Surrogate-model predictions

Within estimated r2SCAN+rVV10, a Sr2Nb5O9(001) (P4/mmm)/RbO(001) (Immm) junction (remark: this method failed a lab check: work of separation) is found to have a work of separation W_sep of 0.73 J m-2.
Fm-3m HgPo(110) on Fm-3m BaS(100) was studied in estimated r2SCAN+rVV10 (remark: this method failed a lab check: work of separation), where its work of separation W_sep equals 0.51 J m-2.
Within estimated r2SCAN+rVV10, Pm-3m NbIr3(111) on I4/mcm CuAl2(211) is found to have a work of separation W_sep of 4.46 J m-2.
Im-3m V(110) on Fm-3m InTe(110) was studied in estimated r2SCAN+rVV10, where its work of separation W_sep equals 2.36 J m-2.
a film of Pd(001) on X1 oxyorthosilicate-type La2SiO5(−101) was studied in estimated r2SCAN+rVV10 (remark: this method failed a lab check: a work of adhesion's change between two substrates), where its work of separation W_sep equals 1.17 J m-2.
a TiTe2(0001) (P-3m1)/TeO2(101) (P41212) junction was studied in estimated r2SCAN+rVV10 (remark: this method failed a lab check: work of separation), where its work of separation W_sep equals 0.24 J m-2.
I4/mmm TiAl3(112) on Fm-3m ScB12(110) was studied in estimated r2SCAN+rVV10, where its work of separation W_sep equals 3.78 J m-2.
Fm-3m Au(100) on R-3m LiRhO2(10-14) was studied in estimated r2SCAN+rVV10 (remark: this method failed a lab check: work of separation), where its work of separation W_sep equals 1.47 J m-2.
P4/mmm NbRu(110) on Pnnm CaCl2(110) was studied in estimated r2SCAN+rVV10 (remark: this method failed a lab check: work of separation), where its work of separation W_sep equals 0.76 J m-2.
Within estimated r2SCAN+rVV10, Pnnm PtGe2(101) on P63/mmc BaAgP(10-10) (remark: this method failed a lab check: work of separation) is found to have a work of separation W_sep of 1.09 J m-2.
Within estimated r2SCAN+rVV10, a TaNi3(010) (Pmmn)/Rh(111) (Fm-3m) junction is found to have a work of separation W_sep of 5.25 J m-2.
Within estimated r2SCAN+rVV10, Pnnm Pd2B(010) on Pmmn Cu3Al(100) is found to have a work of separation W_sep of 2.63 J m-2.
Within estimated r2SCAN+rVV10, a film of NiAl(110) on rock salt-type KCl(001) (remark: this method failed a lab check: a work of adhesion's change between two substrates) is found to have a work of separation W_sep of 0.34 J m-2.
Within estimated r2SCAN+rVV10, a CaZn2P2(0001) (P-3m1)/BAs(111)A (F-43m) junction is found to have a work of separation W_sep of 0.55 J m-2.
a NiGe(001) (Pnma)/TaTe4(100) (P4/mcc) junction was studied in estimated r2SCAN+rVV10, where its work of separation W_sep equals 0.82 J m-2.
a VH2(110) (Fm-3m)/Cu6Sn5(100) (C2/c) junction was studied in estimated r2SCAN+rVV10, where its work of separation W_sep equals 1.84 J m-2.
a NbRh3(100) (Pm-3m)/CoGa3(001) (P42/mnm) junction was studied in estimated r2SCAN+rVV10, where its work of separation W_sep equals 4.68 J m-2.
a TbZn(100) (Pm-3m)/Ag3Sn(001) (Pmmn) junction was studied in estimated r2SCAN+rVV10, where its work of separation W_sep equals 2.39 J m-2.
Within estimated r2SCAN+rVV10, a LiPb(11-20) (R-3m)/InS(100) (Pnnm) junction (remark: this method failed a lab check: work of separation) is found to have a work of separation W_sep of 0.52 J m-2.
Within estimated r2SCAN+rVV10, a CaMg2Sb2(0001) (P-3m1)/GeTe(111) (Fm-3m) junction is found to have a work of separation W_sep of 0.51 J m-2.
a TmIn3(110) (Pm-3m)/TiB2(10-11) (P6/mmm) junction was studied in estimated r2SCAN+rVV10, where its work of separation W_sep equals 2.31 J m-2.
Within estimated r2SCAN+rVV10, a LiPd(10-10) (P-6m2)/FeCo(110) (Pm-3m) junction is found to have a work of separation W_sep of 3.76 J m-2.
Within estimated r2SCAN+rVV10, a Mo5Si3(100) (I4/mcm)/TiRu(100) (Pm-3m) junction is found to have a work of separation W_sep of 4.65 J m-2.
Within estimated r2SCAN+rVV10, a SrTl(110) (Pm-3m)/ZnGa2O4(110) (Fd-3m) junction (remark: this method failed a lab check: work of separation) is found to have a work of separation W_sep of 1.52 J m-2.